Machine-learning estimates for materials that may not exist (not simulated directly).

Within ML-DFT (r2SCAN), Co4CrCu8Pt7 (P21/c, no. 14) is found to have a root-mean-square Fermi velocity of 4.00 ×10⁵ m/s.
Within ML-DFT (r2SCAN), Ba2Ga12Ge12PdAu4 (Pmma) is found to have a root-mean-square Fermi velocity of 5.86 ×10⁵ m/s.
Within ML-DFT (r2SCAN), GaPd15Sn4 (P-6m2, no. 187) is found to have a root-mean-square Fermi velocity of 3.94 ×10⁵ m/s.
AgRhZn4 (C2/m, no. 12) was studied in ML-DFT (r2SCAN), where its root-mean-square Fermi velocity equals 9.1 ×10⁵ m/s.
Within ML-DFT (r2SCAN), NiSc8Sn2 (C2/m, no. 12) is found to have a root-mean-square Fermi velocity of 1.69 ×10⁵ m/s.
Within ML-DFT (r2SCAN), Ba2Fe2In (Immm, no. 71) is found to have a root-mean-square Fermi velocity of 2.71 ×10⁵ m/s.
GeNi2Zr (Cmcm, no. 63) was studied in ML-DFT (r2SCAN), where its root-mean-square Fermi velocity equals 3.24 ×10⁵ m/s.
Within ML-DFT (r2SCAN), FeIrMn (Imm2, no. 44) is found to have a root-mean-square Fermi velocity of 3.05 ×10⁵ m/s.
Within ML-DFT (r2SCAN), AlCr2Zn (I4/mmm, no. 139) is found to have a root-mean-square Fermi velocity of 4.31 ×10⁵ m/s.
Zr16Ag2Te3Pd8Au4 (P63/mmc) was studied in ML-DFT (r2SCAN), where its root-mean-square Fermi velocity equals 2.29 ×10⁵ m/s.
Within ML-DFT (r2SCAN), Pd3RhZn (P21/m, no. 11) is found to have a root-mean-square Fermi velocity of 2.62 ×10⁵ m/s.
ZrRh4In3 (I4/mmm) was studied in ML-DFT (r2SCAN), where its root-mean-square Fermi velocity equals 5.21 ×10⁵ m/s.